ML estimates (not first-principles results).

Ge2Ir2S6 (space group P21/c) was studied in ML-r²SCAN + SOC, where its conduction spin splitting coefficient α equals 0.0000 eV Å. Within ML-r²SCAN + SOC, TlSrTaS4 (space group No. 11) is found to have a conduction spin splitting coefficient α of 0.0000 eV Å. Within ML-r²SCAN + SOC, C7H12IBrS (space group No. 2) is found to have a conduction spin splitting coefficient α of 0.0000 eV Å. Within ML-r²SCAN + SOC, NaLaTl2Cl6 (space group R3) is found to have a conduction spin splitting coefficient α of 0.3794 eV Å. LaScWO6 (space group No. 163) was studied in ML-r²SCAN + SOC, where its conduction spin splitting coefficient α equals 0.0000 eV Å. BaLaO2Br (space group I4mm) was studied in ML-r²SCAN + SOC, where its conduction spin splitting coefficient α equals 0.0880 eV Å. C14H17S5O (space group No. 2) was studied in ML-r²SCAN + SOC, where its conduction spin splitting coefficient α equals 0.0000 eV Å. Within ML-r²SCAN + SOC, Ca4Pb4Mg4W3TeO24 (space group No. 1) is found to have a conduction spin splitting coefficient α of 0.2054 eV Å. Within ML-r²SCAN + SOC, Y2Be2ZnPoTe5 (space group No. 1) is found to have a conduction spin splitting coefficient α of 0.2043 eV Å. Na3H3In2F12 (space group No. 2) was studied in ML-r²SCAN + SOC, where its conduction spin splitting coefficient α equals 0.0000 eV Å. Ba6Ga2Po2TeS7 (space group No. 12) was studied in ML-r²SCAN + SOC, where its conduction spin splitting coefficient α equals 0.0000 eV Å. Within ML-r²SCAN + SOC, C6H14F2SbN2O4 (space group No. 15) is found to have a conduction spin splitting coefficient α of 0.0000 eV Å. S2F (space group I4/mmm) was studied in ML-r²SCAN + SOC, where its conduction spin splitting coefficient α equals 0.0000 eV Å. Sr3ZnSb2S9 (space group No. 194) was studied in ML-r²SCAN + SOC, where its conduction spin splitting coefficient α equals 0.0000 eV Å. AgIn2SbTe2 (space group No. 36) was studied in ML-r²SCAN + SOC, where its conduction spin splitting coefficient α equals 1.0585 eV Å. CuAg2AuS2 (space group No. 1) was studied in ML-r²SCAN + SOC, where its conduction spin splitting coefficient α equals 0.2193 eV Å. Within ML-r²SCAN + SOC, Sr10H17N7O2 (space group No. 2) is found to have a conduction spin splitting coefficient α of 0.0000 eV Å. Rb2SnTeSe2 (space group No. 39) was studied in ML-r²SCAN + SOC, where its conduction spin splitting coefficient α equals 0.1523 eV Å. Cu3V2O8 (space group No. 15) was studied in ML-r²SCAN + SOC, where its conduction spin splitting coefficient α equals 0.0000 eV Å. Sr6PoSeS3O (space group No. 2) was studied in ML-r²SCAN + SOC, where its conduction spin splitting coefficient α equals 0.0000 eV Å. Within ML-r²SCAN + SOC, Ge6Se5S (space group No. 162) is found to have a conduction spin splitting coefficient α of 0.0000 eV Å. Rb2Ba7SrTl14Pb8Br48 (space group No. 146) was studied in ML-r²SCAN + SOC, where its conduction spin splitting coefficient α equals 0.4177 eV Å. KPbLaBr6 (space group No. 163) was studied in ML-r²SCAN + SOC, where its conduction spin splitting coefficient α equals 0.0000 eV Å. Cu3Ag2Sb5S10 (space group No. 146) was studied in ML-r²SCAN + SOC, where its conduction spin splitting coefficient α equals 0.1669 eV Å. Rb2SiTe3S12 (space group No. 166) was studied in ML-r²SCAN + SOC, where its conduction spin splitting coefficient α equals 0.0000 eV Å. Ca7TiN6 (space group No. 72) was studied in ML-r²SCAN + SOC, where its conduction spin splitting coefficient α equals 0.0000 eV Å. Rb2Al2Ga2O7 (space group No. 164) was studied in ML-r²SCAN + SOC, where its conduction spin splitting coefficient α equals 0.0000 eV Å. Within ML-r²SCAN + SOC, F20H12Br2N2 (space group No. 2) is found to have a conduction spin splitting coefficient α of 0.0000 eV Å. Rb3Tb3Zn2CdSe9 (space group No. 10) was studied in ML-r²SCAN + SOC, where its conduction spin splitting coefficient α equals 0.0000 eV Å. Within ML-r²SCAN + SOC, Bi2CoGeSe5 (space group No. 36) is found to have a conduction spin splitting coefficient α of 0.5685 eV Å. Within ML-r²SCAN + SOC, ZnTi2O2(AsO4)2 (space group No. 14) is found to have a conduction spin splitting coefficient α of 0.0000 eV Å. Within ML-r²SCAN + SOC, MgCaPdO4 (space group Imma) is found to have a conduction spin splitting coefficient α of 0.0000 eV Å.